Surrogate-model predictions

1. lanthanum hafnate (110) covered by zirconium monogermanide (001): surrogate r2SCAN+rVV10 (remark: this method failed a lab check: work of separation) interface separation energy 1.17 J/m²
2. zinc silicon nitride (120) covered by calcium tungstate (101): surrogate r2SCAN+rVV10 interface separation energy 1.19 J/m²
3. C2/m Ga2O3(100) on R-3m SrNiF6(11-20): surrogate r2SCAN+rVV10 interface separation energy 0.41 J/m²
4. molybdenum(111) covered by scandium arsenide (100): surrogate r2SCAN+rVV10 interface separation energy 2.5 J/m²